Surrogate-model predictions

ferroelectric orthorhombic HfO₂, Si-N pair (Si_Hf–Nᵢ) by ML-estimated HSE06 hybrid DFT -> association energy (> 0 is attractive) for Si_Hf× + Nᵢ′ ⇌ (Si_Hf–Nᵢ)′ 1.13 eV